Machine-learning estimates, not calculations

Calculations on Al on the Si site paired with an Al_Si substitution in 4H-SiC with ML-HSE06 yield an energy gain upon Al_Si(0) + Al_Si(0) → Al_Si–Al_Si(0) of 0.23 eV. Calculations on the Re_Si substitutional defect next to Na on the Si sublattice in zircon-type ZrSiO4 with ML-estimated HSE06 yield a binding energy of the +3 complex of 0.37 eV. With estimated HSE06, we obtain for an interstitial Cr atom adjacent to an extra Be atom between lattice sites in ZnTe (space group F-43m) a reaction energy gain for Be_i(+2) + Cr_i(0) → Be_i–Cr_i(+2) of 0.45 eV. Calculations on a single Zn atom replacing Al paired with substitutional Re on the Al site at nearest-neighbour distance in α-Al2O3 with ML-HSE06 yield a charge-conserving binding energy for Re_Al(-1) + Zn_Al(-1) → Re_Al–Zn_Al(-2) of -0.28 eV.